Crystal  Space group  Case  Theory  Remark  IP [eV]
Ba4TiCu2O8  P-1, triclinic  (02-1)-oriented surface, from the bulk band edges  ML-r2SCAN  -  3.54
C18H13FO2  P21, monoclinic  (301)-oriented surface, from the bulk band edges  ML-r2SCAN+rVV10  -  5.45
double perovskite Ba2MgMoO6  -  (111)-oriented surface, from the bulk band edges  ML-r2SCAN+U  -  4.22
LaLuSc2O6  Pmc21, orthorhombic  (110)-oriented surface, from the bulk band edges  ML-r2SCAN  -  5.58
Er2HfS5  Pbam, orthorhombic  (110)-oriented surface, from the bulk band edges  ML-HSE06  4f levels left out  5.94
MnAlO3  P-1, triclinic  (1-10)-oriented surface, from the bulk band edges  ML-r2SCAN+U  -  6.19
Cs3Gd2Br9  P-3m1  (10-10) surface, from the bulk band edges  ML-r2SCAN+rVV10  -  6.58
LuI3  R-3, rhombohedral  (0001)-oriented surface, from the bulk band edges  ML-r2SCAN+rVV10  -  6.57
Be4Te3Se  P-43m  (210) surface, from the bulk band edges  ML-r2SCAN  -  5.70
olivine Mg2GeO4  -  (201)-oriented surface, from the bulk band edges  ML-HSE06  -  8.20
Ga2RuO7  Pa-3, cubic  (100)-oriented surface, from the bulk band edges  ML-r2SCAN  -  7.70
BaAu4S3  Cmcm  (100) surface, from the bulk band edges  ML-r2SCAN  -  4.82
PbTa4O11  P2/c, monoclinic  (010)-oriented surface, from the bulk band edges  ML-r2SCAN+U  -  6.93
InIrS3  I41/amd  (114) surface, from the bulk band edges  ML-HSE06  -  5.95
NbVO4F2  R3m  (11-20) surface, from the bulk band edges  ML-r2SCAN+rVV10  -  9.15
Mn3CrAs3PO16  Pm  (10-1) surface, from the bulk band edges  ML-HSE06  -  8.48